Estimates for ideal, clean interfaces

We ran surrogate r2SCAN+rVV10 on α-Pt2Si(112)/tetragonal Bi2O2Se(112) (remark: this method failed a lab check: work of separation) and found that its work of separation W_sep is 1.09 J m⁻².